Learned estimates of DFT results for real and hypothetical materials (not first-principles results).

compound & symmetry & method & electronic permittivity \\
\hline
orthorhombic Fe2ZnB2O7 & No. 32 & ML-r²SCAN & 4.40 \\
MnAl$_{2}$Sb$_{2}$(PO$_{4}$)$_{6}$ & R-3 & ML-r2SCAN+U and HSE06 & 2.68 \\